Estimates for ideal, clean interfaces

CuPd(110) on top of ZrSi(210) (FeB structure) by estimated r²SCAN+rVV10 (remark: this method has passed no lab check, and failed one on pairs that react) -> work of separation 3.44 J/m^2